Machine-learning estimates, not calculations

BaPdS2 (010)/K2PtS2 (001) by surrogate r²SCAN+rVV10 → work of separation (WoS) 0.83 J/m²
Fm-3m Ni(110) on Pnma GeS(001) by surrogate r²SCAN+rVV10 (remark: this method failed a lab check: work of separation) → work of separation (WoS) 2.63 J/m²
P4/mmm TaRu(101) on Fm-3m Rh(100) by surrogate r²SCAN+rVV10 → work of separation (WoS) 5.56 J/m²
ZrMo2 (110)/MoO3 (100) by surrogate r²SCAN+rVV10 (remark: this method failed a lab check: work of separation) → work of separation (WoS) 3.82 J/m²
Pd (110)/MgTa2O6 (101) by surrogate r²SCAN+rVV10 (remark: this method failed a lab check: work of separation) → work of separation (WoS) 1.02 J/m²
CaTi2O4 (001)/ZrC (100) by surrogate r²SCAN+rVV10 → work of separation (WoS) 1.26 J/m²
ScB12 (110)/Cs (110) by surrogate r²SCAN+rVV10 → work of separation (WoS) 1.21 J/m²
Gd3BiO3 (100)/CsCl (110) by surrogate r²SCAN+rVV10 → work of separation (WoS) 0.73 J/m²